Estimates for ideal, clean interfaces

{"compound": "Fm-3m AgBr(100) on I41/amd BaCu2O2(001)", "method": "ML-r2SCAN+rVV10", "interface separation energy [J m-2]": 0.94}
{"compound": "P63/mmc Zr(0001) on Pm-3m PrB6(111)", "method": "ML-r2SCAN+rVV10", "interface separation energy [J m-2]": 3.31}
{"compound": "P-6m2 LiPd(0001) on Fm-3m Cu(111)", "method": "ML-r2SCAN+rVV10", "interface separation energy [J m-2]": 3.03}
{"compound": "body-centered cubic W(110) covered by NdPt₂(110)", "method": "ML-r2SCAN+rVV10", "interface separation energy [J m-2]": 4.15}
{"compound": "Ba₂PbO₄(110) covered by IrGe(011)", "method": "ML-r2SCAN+rVV10", "remark": "this method failed a lab check: work of separation", "interface separation energy [J m-2]": 1.68}
{"compound": "Sb(0001)/TiB(101)", "method": "ML-r2SCAN+rVV10", "remark": "this method has passed no lab check, and failed one on pairs that react", "work of interfacial separation per unit area [J m-2]": 1.46}
{"compound": "BaHBr(001) covered by MgTe₂(100)", "method": "ML-r2SCAN+rVV10", "interface separation energy [J m-2]": 0.21}
{"compound": "NdGa₂(101̄2) covered by Au(111)", "method": "ML-r2SCAN+rVV10", "interface separation energy [J m-2]": 2.43}
{"compound": "BaTe(100) covered by HfSe₃(001)", "method": "ML-r2SCAN+rVV10", "interface separation energy [J m-2]": 0.32}
{"compound": "YP(100) covered by BaAg₅(101̄0)", "method": "ML-r2SCAN+rVV10", "interface separation energy [J m-2]": 1.11}
{"compound": "Im-3m Nb(111) on P6/mmm LaGa2(10-11)", "method": "ML-r2SCAN+rVV10", "interface separation energy [J m-2]": 2.84}
{"compound": "Cmcm CaAg(010) on R3m KNO3(11-20)", "method": "ML-r2SCAN+rVV10", "remark": "this method failed a lab check: work of separation", "interface separation energy [J m-2]": 1.05}
{"compound": "Hf₅Si₃(101̄0) covered by MgB₂(0001)", "method": "ML-r2SCAN+rVV10", "interface separation energy [J m-2]": 5.29}
{"compound": "Pnma ZrPtGe(100) on Cmcm TiSi2(001)", "method": "ML-r2SCAN+rVV10", "interface separation energy [J m-2]": 3.27}
{"compound": "NbGe₂(0001) covered by NbC(100)", "method": "ML-r2SCAN+rVV10", "interface separation energy [J m-2]": 2}
{"compound": "KZnF₃(110) covered by ScAl₃(111)", "method": "ML-r2SCAN+rVV10", "remark": "this method failed a lab check: work of separation", "interface separation energy [J m-2]": 1.01}